# Values estimated by a neural network for materials that may not exist (not first-principles results)

We ran ML-B3LYP on tetragonal GeS4SnTe4Zn4 in I-42m (remark: without LO-TO splitting) and found that its highest Γ-point phonon frequency is 339 cm-1. We ran ML-DFT (PBEsol) on K7SrSi8I7O45 in Fdd2 (remark: without LO-TO splitting) and found that its highest Γ-point phonon frequency is 1005 cm-1. When trigonal As2CaCd2 in P-3m1 is calculated with ML-r2SCAN meta-GGA (remark: without LO-TO splitting), the highest Γ-point phonon frequency is 190 cm-1. When tetragonal As4O3S2Sr5 in I-42m is calculated with ML-r2SCAN+rVV10 (remark: without LO-TO splitting), the highest Γ-point phonon frequency is 541 cm-1. When rhombohedral Co7Si6 in R-3m is calculated with ML-r2SCAN meta-GGA (remark: without LO-TO splitting), the highest Γ-point phonon frequency is 481 cm-1. We ran ML-r2SCAN meta-GGA on hexagonal Se21Th2V8Zr2 in P-6c2 (remark: without LO-TO splitting) and found that its highest Γ-point phonon frequency is 329 cm-1. We ran ML-r2SCAN meta-GGA on orthorhombic Ac4GaInN6 in Pmmn (remark: without LO-TO splitting) and found that its highest Γ-point phonon frequency is 641 cm-1. We ran ML-r2SCAN meta-GGA on triclinic C7H11O15S2Sc3 in P-1 (remark: without LO-TO splitting) and found that its highest Γ-point phonon frequency is 3579 cm-1. When monoclinic HKO4S in P21/c is calculated with ML-r2SCAN+rVV10 (remark: without LO-TO splitting), the highest Γ-point phonon frequency is 3034 cm-1. When tetragonal C8H24N2O4S in P42/nmc is calculated with ML-r2SCAN meta-GGA (remark: without LO-TO splitting), the highest Γ-point phonon frequency is 3430 cm-1. We ran ML-r2SCAN meta-GGA on triclinic Lu2NaNbO4Te2Zn in P-1 (remark: without LO-TO splitting) and found that its highest Γ-point phonon frequency is 650 cm-1. When tetragonal MgSc2Se4 in I-42m is calculated with ML-r2SCAN+rVV10 (remark: without LO-TO splitting), the highest Γ-point phonon frequency is 311 cm-1. We ran ML-r2SCAN+U on trigonal AlCo2LaO5 in P3c1 (remark: without LO-TO splitting) and found that its highest Γ-point phonon frequency is 780 cm-1. We ran ML-r2SCAN meta-GGA on Ag3YV2O8 in I4 (remark: without LO-TO splitting) and found that its highest Γ-point phonon frequency is 865 cm-1. When hexagonal MoN12Sn6W in P-6 is calculated with ML-r2SCAN meta-GGA (remark: without LO-TO splitting), the highest Γ-point phonon frequency is 910 cm-1. When AgZn2InS4 in I-4 is calculated with ML-r2SCAN+rVV10 (remark: without LO-TO splitting), the highest Γ-point phonon frequency is 333 cm-1. When tetragonal Ba3Cu2F2O4 in I4/mmm is calculated with ML-r2SCAN meta-GGA (remark: without LO-TO splitting), the highest Γ-point phonon frequency is 515 cm-1. When hexagonal AlGaO10Ti3Zn in P63mc is calculated with ML-HSE06 hybrid DFT (remark: without LO-TO splitting), the highest Γ-point phonon frequency is 849 cm-1. We ran ML-r2SCAN meta-GGA on monoclinic Ag2HfO4Zn in C2 (remark: without LO-TO splitting) and found that its highest Γ-point phonon frequency is 668 cm-1. We ran ML-r2SCAN meta-GGA on SrLaCuTe2S in Cmcm (remark: without LO-TO splitting) and found that its highest Γ-point phonon frequency is 261 cm-1. We ran ML-r2SCAN+U on monoclinic MgO8Ti3Zn2 in C2/m (remark: without LO-TO splitting) and found that its highest Γ-point phonon frequency is 680 cm-1. When tetragonal Cu2F2SSr2Ti in P4mm is calculated with ML-r2SCAN meta-GGA (remark: without LO-TO splitting), the highest Γ-point phonon frequency is 340 cm-1. We ran ML-r2SCAN meta-GGA on orthorhombic CaO4Y2 in Pnma (remark: without LO-TO splitting) and found that its highest Γ-point phonon frequency is 639 cm-1. We ran ML-r2SCAN0 on triclinic K3O5Re in P-1 (remark: without LO-TO splitting) and found that its highest Γ-point phonon frequency is 940 cm-1.